* Ti7Co9Ni9Ge2Ir3 (space group P6/mmm): ML-r²SCAN G 104 GPa
* Hf4Zn3Ru (space group R-3m, #166): ML-r²SCAN G 57 GPa